| Formula | Symmetry | Theory | Estimated minimum vertical gap between the valence and conduction bands [eV] |
|---|---|---|---|
| SbOF3 | P4_1, tetragonal | ML-r2SCAN | 3.19 |
| ZnTl2I4 | C2, monoclinic | ML-r2SCAN+rVV10 | 3.02 |
| HgCa2Se3 | Pnma, orthorhombic | ML-r2SCAN+rVV10 | 1.42 |
| FrBr3 | Pnma, orthorhombic | ML-r2SCAN+rVV10 | 2.51 |
| ordered Cs0.4Li0.6Ag2PSe4 | I-4, tetragonal | ML-r2SCAN | 1.34 |
| PdGeSe3 | Pnnm, orthorhombic | ML-HSE06 | 1.81 |
| ordered Ba0.5Sr2.5NbO8P | P-1, triclinic | ML-HSE06 | 5.15 |
| Ni3Ba5O12F | P6_3/m, hexagonal | ML-r2SCAN+U | 0.71 |
| CaAlBO3F2 | P6_3/m, hexagonal | ML-HSE06 | 8.44 |
| BeK2SiS4 | Fddd, orthorhombic | ML-LAK | 4.35 |
| CrAlNiO4 | P4_122, tetragonal | ML-r2SCAN+U+rVV10 | 3.47 |
| TlKAsF5 | Cmcm, orthorhombic | ML-r2SCAN | 4.78 |
| CH5FO4PLa | P2_12_12_1, orthorhombic | ML-r2SCAN+rVV10 | 5.89 |
| C8H5CrNO3 | P2_1/c, monoclinic | ML-HSE06 | 3.65 |
| PbLi2S2O8 | R-3m, rhombohedral | ML-GW (G₀W₀@r2SCAN) | 7.66 |
| LiRbO | Cmce, orthorhombic | ML-r2SCAN+rVV10 | 3.05 |